Approximate values from a learned model for known or invented materials (not calculations):

crystal & symmetry & system & functional & remark & result \\
\hline
TaC(110)–Ir(001) interface & - & - & ML-r²SCAN+rVV10 & this method failed a lab check & work of separation (WoS) 5.47 J/m^2 \\
monoclinic Y5LuK2Te10 & No. 12 & (100) surface & ML-r2SCAN & - & IP 4.03 eV \\
tetragonal Zn4Rh5Hf & No. 123 & - & ML-r2SCAN & - & ΔHf -0.63 eV/atom \\
monoclinic C6H7TeS & No. 7 & - & ML-r²SCAN+rVV10 & - & me* 2.45 m0 \\
R-3c FeBO3(10-14) on F-43m BeTe(110) & - & - & ML-r²SCAN+rVV10 with HSE06 band edges & - & valence band offset Ev(film) − Ev(substrate) -2.91 eV \\
tetragonal InNaGeSe4 & No. 82 & - & ML-HSE06 & - & estimated VBM–CBM gap 2.75 eV \\
PbSe(110) (Fm-3m)/ZnGeP2(110) (I-42d) junction, coincidence cell 3 & - & - & ML-r²SCAN+rVV10 with HSE06 band edges & - & valence band offset Ev(film) − Ev(substrate) 0.17 eV \\
Cu(001) on BaF2(110) (fluorite structure) & - & - & ML-r²SCAN+rVV10 & this method failed a lab check & work of separation (WoS) 0.42 J/m^2 \\
tetragonal Pd15Hg12AgMn9 & No. 107 & - & ML-r2SCAN & - & bulk modulus K 114 GPa \\
tetragonal CdMgGe2As4 & No. 82 & (121) surface & ML-r2SCAN & - & specific surface energy 0.67 J/m^2 \\
rhombohedral Pd2ScLu3 & No. 166 & - & ML-r2SCAN & - & intraband plasma frequency 2.73 eV \\
tetragonal AlC2P & No. 115 & (001) surface & ML-r2SCAN & - & specific surface energy 2.54 J/m^2 \\